Estimated by a model fitted to DFT

ML-r²SCAN+rVV10 predicts that the TaSi₂ (10-10)/Nb₃B₄ (001) interface has a separation work of 4.08 J/m².